Crystal  Functional  Result
P-3m1 MgAl2C2(10-11) on top of Pm-3m BaZrO3(100)  ML-r2SCAN+rVV10 with HSE06 band edges  valence band step from BaZrO3 to MgAl2C2 3.25 eV
4H SiC(11-20) on top of P21/c Mg3P2O8(011)  ML-r2SCAN+rVV10 with HSE06 band edges  valence band step from Mg3P2O8 to SiC 2.71 eV
Fm-3m Mg2Sn(111) on top of P21/c La2SiO5(010)  ML-r2SCAN+rVV10 with HSE06 band edges  valence band step from La2SiO5 to Mg2Sn 4.72 eV
P4mm PbTiO3(100) on P63/mmc BaAgSb(10-12), fit 3  ML-r2SCAN+rVV10 with HSE06 band edges  valence band step from BaAgSb to PbTiO3 -2.89 eV
Pnma SrZrO3(010) on top of F-43m GaN(100)  ML-r2SCAN+rVV10 with HSE06 band edges  valence band step from GaN to SrZrO3 -0.94 eV
Pbam Pb3O4(100) on top of Fd-3m Si(110), fit 2  ML-r2SCAN+rVV10 with HSE06 band edges  valence band step from Si to Pb3O4 -0.90 eV
P63/mmc ScAl3C3(0001) on top of I-42d CuGaS2(101)  ML-r2SCAN+rVV10 with HSE06 band edges  valence band step from CuGaS2 to ScAl3C3 1.24 eV
F-43m BeTe(110) on Fm-3m PbTe(110)  ML-r2SCAN+rVV10 with HSE06 band edges  valence band step from PbTe to BeTe -0.08 eV
P-3m1 ZrS2(0001) on top of Fm-3m LiCl(100)  ML-r2SCAN+rVV10 with HSE06 band edges  valence band step from LiCl to ZrS2 1.02 eV
F-43m BAs(110) on top of R-3c InF3(10-14)  ML-r2SCAN+rVV10 with HSE06 band edges  valence band step from InF3 to BAs 5.34 eV
Fm-3m Li2Se(110) on top of F-43m InP(110)  ML-r2SCAN+rVV10 with HSE06 band edges  valence band step from InP to Li2Se -1.07 eV
Fm-3m BaO(100) on top of P-3m1 BaMg2Bi2(0001)  ML-r2SCAN+rVV10 with HSE06 band edges  valence band step from BaMg2Bi2 to BaO -2.94 eV